Formula	Space group	Case	Theory	Result
triclinic TaNbCr2SnGeO12(110) surface	P-1	-	an ML model of the study of adsorption in HSE06+D4 (starting from r2SCAN's structures)	HSE06+D4 adsorption energy of hydrogen -1.34 eV
rhombohedral MgGaGe(01-15) surface	R-3m	-	ML-r²SCAN	ΔE_OOH* (r2SCAN) 2.22 eV
orthorhombic CoGa2Al(010) surface	Cmmm	-	an ML model of the study of adsorption in HSE06 (starting from r2SCAN's structures)	ΔE_ads(CO) at the HSE06 level -0.65 eV
tetragonal NaBa3S4(103) surface	I4/mmm	-	an ML model of the study of adsorption in HSE06 (starting from r2SCAN's structures)	HSE06 adsorption energy of H -1.15 eV
cubic HfFeCo4(211) surface	F-43m	-	ML-RPBE	N adsorption energy (RPBE) -1.23 eV
Ba2AgO3	Immm	(130) surface	ML-r²SCAN	E_ads(H) from r2SCAN -1.39 eV
triclinic CaEuP2O7(01-1) surface	P-1	-	an ML model of the study of adsorption in HSE06+D4 (starting from r2SCAN's structures)	HSE06+D4 adsorption energy of hydrogen 0.39 eV
Zr4Tl2ReB4C3	P-3m1	(10-10) surface	ML-r²SCAN	E_ads(N) from r2SCAN -1.33 eV
rhombohedral IrCu3(02-21) surface	R-3m	-	ML-RPBE	H adsorption energy (RPBE) -0.42 eV
monoclinic Ce2CuS4(10-1) surface	P21/m	-	an ML model of the study of adsorption in HSE06+D4 (starting from r2SCAN's structures)	HSE06+D4 adsorption energy of hydrogen 0.12 eV
orthorhombic Y2ReC2(010) surface	Pnma	-	ML-r²SCAN	ΔE_CO* (r2SCAN) -2.49 eV
cubic Ti6Pt7Al17(111) surface	Fm-3m	-	ML-r²SCAN	E_ads(F) from r2SCAN -2.73 eV
tetragonal Ba8In3PtAu(110) surface	P4/mmm	-	an ML model of the study of adsorption in HSE06 (starting from r2SCAN's structures)	ΔE_ads(OH) at the HSE06 level -1.80 eV
rhombohedral dirhodium trisulfide (Rh2S3)	R-3	(11-26) surface plane	ML-r²SCAN	ΔE_NH3* (r2SCAN) -1.33 eV
MnPt2Zn2Ga2	R-3m	(01-15) surface	ML-BEEF-vdW, on RPBE's structures	BEEF-vdW chlorine adsorption energy E_ads -1.13 eV
orthorhombic Mo2O5Cl2(100) surface	Cmc21	-	an ML model of the study of adsorption in HSE06+D4 (starting from r2SCAN's structures)	HSE06+D4 adsorption energy of fluorine 1.94 eV